# Output of a DFT surrogate for possibly hypothetical materials (not simulated directly)

Compound  Space group  Case  Theory  Remark  Result
F-43m CdS(111)A on R-3m KLaS2(0001)  -  -  ML-r²SCAN+rVV10 with HSE06 band edges  -  Ev(film) - Ev(substrate) 0.63 eV
β-Ga0.75Al1.25O3–β-Ga2O3 heterointerface on a (001) β-Al0.75In0.5Ga0.75O3 substrate  -  -  an ML model of a dielectric-dependent hybrid + spin-orbit coupling  this method failed a lab check  Ec(second layer) - Ec(first layer) -1.07 eV
zirconium in rhodium at 600 K  -  -  ML-r2SCAN  -  free energy of grain boundary segregation -0.56 eV
PbSnO3/BiSc0.25In0.75O3 on LaGaO3(001)  -  -  an ML model of a dielectric-dependent hybrid + spin-orbit coupling  this method failed a lab check  Ev(first layer) - Ev(second layer) -0.33 eV
GdRu4B4  P42/n  (110) surface  ML-r2SCAN  -  surface energy 2.33 J m-2
Nb2Fe2O7(001)  C2/m  from the bulk band edges  ML-r²SCAN+U  -  ionization potential 5.65 eV
Gd3ONS2  C2/m  one nitrogen and one oxygen atom with their lattice sites swapped, charge: 0  ML-r2SCAN  -  site-exchange energy for two neighboring atoms 0.28 eV
amorphous SiO2/HfO2 with a mixed-oxide dipole layer (50% Dy, 50% Ra, 3.6×10¹⁴ cations/cm²)  -  -  ML-r2SCAN  a learned potential made the glass; this method failed a lab check; the HfO2 is largely crystalline  threshold-voltage change (ΔVTH) -0.767 V